Sr4Au3Cu in Pmm2 / ML-r2SCAN / Debye temperature: 172 K
Sr2AlAuGa4 in P-6 / ML-r2SCAN / Debye temperature: 250 K
Ga2MnTb in Immm, orthorhombic / ML-r2SCAN / Debye temperature: 334 K
CaInSi in P63mc / ML-r2SCAN / Debye temperature: 314 K
Ag2PdTi in P2/m, monoclinic / ML-r2SCAN / Debye temperature: 266 K
Ga2PtFe in P4/mmm, tetragonal / ML-r2SCAN / Debye temperature: 267 K
Ti6ZrNaN8 in Fm-3m, cubic / ML-r2SCAN / Debye temperature: 897 K
MgY2Sb4 in P-4m2, tetragonal / ML-r2SCAN+rVV10 / Debye temperature: 256 K